# Estimates from a network trained on simulations for real and hypothetical materials

We ran ML-r²SCAN on La2Rh7 (space group P6_3/mmc) and found that its predicted band gap is 0.0 eV. We ran ML-HSE06+SOC on Si0.09375Ge0.90625/Si0.4375Ge0.5625 on Si0.25Ge0.75(110) (remark: this method failed a lab check) and found that its valence-band edge of Si0.09375Ge0.90625 above that of Si0.4375Ge0.5625 is 0.3 eV. We ran ML-r²SCAN+rVV10 with HSE06 band edges on Au(110)/SnSe2 monolayer (remark: this method failed a lab check) and found that its n-type barrier height is 0.0 eV. We ran ML-r²SCAN on CuAuO2 (space group R-3m) and found that its G-modulus is 47 GPa. We ran ML-r²SCAN with HSE06 band edges on the CdZnTe2(110)–PtPb4 interface (remark: this method failed a lab check) and found that its n-type barrier height is 0.7 eV. We ran ML-r²SCAN+rVV10 on monolayer TiS3 on In(101) and found that its W_ad (unrelaxed) is 0.5 J/m^2. We ran ML-r²SCAN on HfV2Co (space group Pmma) and found that its G-modulus is 68 GPa. When K2SrOs5SbCl18 (space group P1) is calculated with ML-HSE06, the predicted band gap is 0.8 eV. We ran ML-r²SCAN+U+rVV10 on KV4O9 (space group Pc) and found that its effective hole mass is 11 mₑ. When Na6Fe2(PO3)4(SO4) (space group Fddd) is calculated with ML-r²SCAN+U, the effective hole mass is 23 mₑ. We ran ML-r²SCAN on ZnFe2C2 (space group I4/mmm) and found that its plasma frequency ω_p is 2.9 eV. We ran ML-r²SCAN on a (110)-oriented surface of VNi4P16 (space group C2/c) and found that its surface energy γ is 1.0 J/m^2. When amorphous Hf53Ni47 oxide is calculated with ML-r²SCAN with HSE06's shift (remark: a learned potential made the glass; this method failed a lab check), the predicted Tauc band gap is 4.6 eV. We ran ML-HSE06 on Sr3Cr2O8 (space group C2) and found that its predicted band gap is 2.2 eV. When the 6H-SiC(0001)–Fe interface is calculated with ML-r²SCAN, the interfacial energy is 4.3 J/m^2. We ran ML-HSE06 on Sc2CS (space group P6_3/mmc) and found that its predicted band gap is 0.3 eV.